Predictions of a model fitted to DFT for possibly hypothetical materials:

The (0001) surface plane of S4N2Se7 [#166] was studied in ML-r²SCAN+rVV10, where its ionization energy equals 5.61 eV.
The (103) surface plane of Cu2CoTiS4 (copper cobalt titanium sulfide) [#121] was studied in ML-r²SCAN+rVV10, where its ionization energy equals 5.59 eV.